Surrogate-model predictions for real and hypothetical materials (not calculations):

Formula  Functional  Remark  Ideal work of separation (W_sep) [J m-2]
Pm-3m ThTe(100) on a Fd-3m Ge(100) substrate  ML-r²SCAN+rVV10  this method failed a lab check  3.0
Pmc2_1 AlGaN2(100) [wurtzite (11-20)] on a C2/m Ga2O3(100) substrate  ML-r²SCAN+rVV10  this method failed a lab check  2.5